Surrogate-model predictions

At the ML-predicted HSE06 level, a nearest-neighbor pair of Pd on the Si site and a N atom occupying a Si site in diamond cubic Si (space group Fd-3m) shows a binding energy of the pair in charge state -1 of 1.78 eV. According to surrogate HSE06, Lu in place of one Hf atom paired with Ta substituting for Hf in ferroelectric orthorhombic HfO2 has a defect-pair binding energy for Lu_Hf(-1) + Ta_Hf(-4) → Lu_Hf–Ta_Hf(-5) of -0.39 eV. According to estimated HSE06, the N_O-K_i pair in orthorhombic Si2N2O has a reaction energy gain for N_O(-1) + K_i(-1) → N_O–K_i(-2) of -0.15 eV. According to ML-estimated HSE06, one Na atom in place of a host Al atom paired with the Zr_Al substitutional defect at nearest-neighbour distance in alpha-Al2O3 has a binding energy (positive if they attract) (Fermi level at the conduction band's bottom) of -0.44 eV. According to estimated HSE06, the Ca_La substitutional defect and P occupying one O site on neighbouring sites in rhombohedral LaAlO3 has a charge-neutral pair binding energy of 2.52 eV. According to ML-predicted HSE06, W replacing a Si atom beside a N atom occupying a C site in 4H-SiC (space group P63mc) has a charge-neutral pair binding energy of 1.5 eV. According to estimated HSE06, the 1NN complex of one Fe atom in place of a host Ge atom with Li on the Ge sublattice in rutile GeO2 has a fixed-charge binding energy (q = +1) of 1.08 eV. At the ML-predicted HSE06 level, As on Zr's site next to Sc on Zr's site in monoclinic ZrO2 shows a pair binding energy at total charge 0 of 0.35 eV. According to ML-estimated HSE06, the Ga-on-Ti substitution adjacent to Se substituting for O in rutile TiO2 has a binding energy (positive if they attract) (between neutral defects) of 1 eV. At the ML-HSE06 level, substitutional Si on the B sublattice paired with Y substituting for B in cubic BN shows a binding energy (positive if they attract) (between neutral defects) of 0.43 eV. According to ML-HSE06, I replacing a N atom paired with an O_i interstitial in w-AlN has a binding energy (positive if they attract) (I_N(+2) + O_i(-2) → I_N–O_i(0)) of 2.76 eV. At the ML-predicted HSE06 hybrid DFT level, the vanadium interstitial neighboring the Li interstitial in beta-Ga2O3 (space group C2/m) shows an E_bind (positive if bound) for neutral defects of 0.26 eV. At the surrogate HSE06 level, interstitial Be next to interstitial Li in wurtzite GaN shows a binding energy, neutral complex from neutral partners of -0.13 eV. According to estimated HSE06, the nearest-neighbour pair of the In_Mo substitutional defect and a vacant Mo site in 2H-MoS2 (space group P63/mmc) has a neutral-state association energy of 1.02 eV. At the ML-predicted HSE06 level, Ti in place of one In atom next to the Ga vacancy in crystalline InGaZnO4, with Ga and Zn ordered in rows shows a binding energy (positive if they attract) (Ti_In(+1) + v_Ga(-3) → Ti_In–v_Ga(-2)) of 1.16 eV. According to estimated HSE06, the V_O-V_O complex in periclase (MgO) has a binding energy (positive if they attract) (Fermi level at the valence band's top) of -1.38 eV. According to ML-HSE06, an O_i interstitial beside La replacing a Si atom in β-Si3N4 has a binding energy with the Fermi level at the conduction band's bottom of -3.03 eV. At the ML-estimated HSE06 level, a complex of a Fe atom occupying a Si site and interstitial O in α-quartz SiO2 shows a binding energy when E_F lies at mid-gap of 0.69 eV. At the ML-estimated HSE06 level, the nearest-neighbour configuration of substitutional Sr on the Hf site and the B-on-Zr substitution in Hf0.5Zr0.5O2 in hafnia's polar orthorhombic form, with Hf and Zr in alternate (001) planes shows a pair binding energy for a Fermi level at mid-gap of 0.53 eV.